Surrogate-model predictions

surrogate r²SCAN gives migration of the Pt interstitial in rhombohedral lithium metatantalate (charge state +4) a migration barrier of 3.25 eV.